These calculated values have been blurred a little, so none is exact.

Here the vacancy formation energy (VFE) for Zr migration by the vacancy mechanism in Ni (Fm-3m, fcc, on Ni's site, paired with a vacancy of Ni) is given by approximate r2SCAN as 1.5 eV.
The approximate r2SCAN data give the vacancy formation energy (VFE) for diffusion of the Si_Ni-V_Ni complex in nickel as about 1.5 eV.
According to approximate r2SCAN, the vacancy formation energy (VFE) for diffusion of the W_Pt-V_Pt complex in platinum equals about 0.7 eV.
Entry for diffusion of the Cu_W-V_W complex in wolfram: approximate r2SCAN vacancy formation energy (VFE) = 3.92 eV.
If you need the vacancy formation energy (VFE) for diffusion of the W_Au-V_Au complex in gold, approximate r2SCAN gives about 0.5 eV.
For the vacancy formation energy (VFE) for Mn migration by the vacancy mechanism in Ti (P63/mmc, hcp, on Ti's site, paired with a vacancy of Ti), the approximate r2SCAN value is 2.74 eV.
Our approximate r2SCAN estimate of the vacancy formation energy (VFE) for diffusion of the Mo_Au-V_Au complex in gold is 0.07 eV.
The predicted vacancy formation energy (VFE) for Zr migration by the vacancy mechanism in Au (Fm-3m, fcc, on Au's site, paired with a vacancy of Au), using approximate r2SCAN, is 0.50 eV.
The approximate r2SCAN prediction for the vacancy formation energy (VFE) of diffusion of the Mg_Pt-V_Pt complex in platinum is 0.44 eV.
Approximate r2SCAN vacancy formation energy (VFE) for Ta migration by the vacancy mechanism in Ir (Fm-3m, fcc, on Ir's site, paired with a vacancy of Ir): 1.00 eV.
Property: vacancy formation energy (VFE); system: diffusion of the Al_Ni-V_Ni complex in nickel; approximate r2SCAN value: about 1.86 eV.
With the approximate r2SCAN functional, the vacancy formation energy (VFE) for Ti migration by the vacancy mechanism in Au (Fm-3m, fcc, on Au's site, paired with a vacancy of Au) works out to about 0.6 eV.
Evaluating the vacancy formation energy (VFE) for Mo migration by the vacancy mechanism in Ag (Fm-3m, fcc, on Ag's site, paired with a vacancy of Ag) with approximate r2SCAN gives about 0.37 eV.
If approximate r2SCAN is used for diffusion of the Pd_W-V_W complex in wolfram, the resulting vacancy formation energy (VFE) is about 3.77 eV.
For a system consisting of Ru migration by the vacancy mechanism in Ag (Fm-3m, fcc, on Ag's site, paired with a vacancy of Ag), the approximate r2SCAN vacancy formation energy (VFE) is 0.82 eV.
In the approximate r2SCAN description of diffusion of the Zr_Rh-V_Rh complex in elemental rhodium, the vacancy formation energy (VFE) is about 2.11 eV.
For Mg migration by the vacancy mechanism in Cu (Fm-3m, fcc, on Cu's site, paired with a vacancy of Cu), the vacancy formation energy (VFE) expected from approximate r2SCAN is 1.40 eV.
